Approximate values from a learned model for materials that may not exist.

ML-r2SCAN+rVV10 predicts that amorphous Y66Pd34 oxide (remark: a learned potential made the glass) has a formation energy per atom of -2.93 eV atom⁻¹.

ML-r2SCAN+rVV10 gives amorphous Si59Al24B17 oxynitride with 41% N (remark: a learned potential made the glass) a formation energy per atom of -2.10 eV atom⁻¹.

ML-r2SCAN+rVV10 gives amorphous Si55Fe36Al9 oxide (remark: a learned potential made the glass) a formation energy per atom of -2.74 eV atom⁻¹.

ML-r2SCAN+rVV10 gives Si<sub>0.59</sub>N<sub>0.41</sub> glass (2.391 g/cm3) (remark: a learned potential made the glass) a formation energy per atom of -0.60 eV atom⁻¹.

ML-r2SCAN meta-GGA gives Co<sub>91</sub>Nb<sub>9</sub> glass (remark: a learned potential made the glass) a formation energy per atom of 0.10 eV atom⁻¹.

ML-r2SCAN+rVV10 predicts that amorphous Si57Fe22Al21 oxide (remark: a learned potential made the glass) has a formation energy per atom of -2.86 eV atom⁻¹.

ML-r2SCAN+rVV10 gives Hf<sub>0.76</sub>Y<sub>0.15</sub>Si<sub>0.09</sub>O<sub>1.925</sub> glass (remark: a learned potential made the glass) a formation energy per atom of -3.69 eV atom⁻¹.

ML-r2SCAN+rVV10 gives amorphous Ti80Al17Mg3 oxide (remark: a learned potential made the glass) a formation energy per atom of -3.28 eV atom⁻¹.

ML-r2SCAN+rVV10 gives Ge<sub>7</sub>Sb<sub>51</sub>Se<sub>42</sub> glass (remark: a learned potential made the glass) a formation energy per atom of -0.07 eV atom⁻¹.

ML-r2SCAN+rVV10 gives Si<sub>0.45</sub>Sr<sub>0.44</sub>Ge<sub>0.11</sub>O<sub>1.56</sub> glass (remark: a learned potential made the glass) a formation energy per atom of -3.03 eV atom⁻¹.

ML-r2SCAN+rVV10 predicts that As<sub>25</sub>Ge<sub>21</sub>Se<sub>54</sub> glass (remark: a learned potential made the glass) has a formation energy per atom of -0.11 eV atom⁻¹.

ML-r2SCAN+rVV10 predicts that amorphous Sb9Se63Te28 (remark: a learned potential made the glass) has a formation energy per atom of 0.05 eV atom⁻¹.

ML-r2SCAN+rVV10 predicts that Si<sub>0.95</sub>Ba<sub>0.05</sub>O<sub>x</sub>N<sub>y</sub> glass (N/(N+O) = 0.85) (remark: a learned potential made the glass) has a formation energy per atom of -1.33 eV atom⁻¹.

ML-r2SCAN+rVV10 gives Hf<sub>44</sub>Sb<sub>30</sub>Zr<sub>26</sub> glass (remark: a learned potential made the glass) a formation energy per atom of -0.45 eV atom⁻¹.

ML-r2SCAN+rVV10 gives C<sub>66</sub>P<sub>34</sub> glass (2.572 g/cm3) (remark: a learned potential made the glass) a formation energy per atom of 0.44 eV atom⁻¹.

ML-r2SCAN+rVV10 gives La<sub>0.36</sub>Hf<sub>0.24</sub>Al<sub>0.2</sub>Si<sub>0.2</sub>O<sub>1.72</sub> glass (remark: a learned potential made the glass) a formation energy per atom of -3.53 eV atom⁻¹.

ML-r2SCAN+rVV10 gives Al<sub>21</sub>In<sub>5</sub>Se<sub>52</sub>Te<sub>22</sub> glass (remark: a learned potential made the glass) a formation energy per atom of -0.45 eV atom⁻¹.

ML-r2SCAN+rVV10 gives amorphous In68Mg20S12 oxide (remark: a learned potential made the glass) a formation energy per atom of -2.05 eV atom⁻¹.

ML-r2SCAN+rVV10 predicts that Al<sub>0.78</sub>B<sub>0.22</sub>O<sub>x</sub>N<sub>y</sub> glass (N/(N+O) = 0.31) (remark: a learned potential made the glass) has a formation energy per atom of -2.45 eV atom⁻¹.

ML-r2SCAN+rVV10 gives Si<sub>0.38</sub>B<sub>0.35</sub>La<sub>0.27</sub>O<sub>1.69</sub> glass (remark: a learned potential made the glass) a formation energy per atom of -3.09 eV atom⁻¹.

ML-r2SCAN+rVV10 predicts that amorphous Si78B11Zr11 oxide (remark: a learned potential made the glass) has a formation energy per atom of -2.99 eV atom⁻¹.

ML-r2SCAN+rVV10 gives amorphous Si84Mo13B3 oxynitride with 39% N (remark: a learned potential made the glass) a formation energy per atom of -2.05 eV atom⁻¹.

ML-r2SCAN+rVV10 predicts that Ge<sub>22</sub>Sn<sub>59</sub>Te<sub>19</sub> glass (remark: a learned potential made the glass) has a formation energy per atom of 0.10 eV atom⁻¹.

ML-r2SCAN+rVV10 predicts that In<sub>0.45</sub>Ta<sub>0.28</sub>Nb<sub>0.27</sub>O<sub>2.05</sub> glass (remark: a learned potential made the glass) has a formation energy per atom of -2.54 eV atom⁻¹.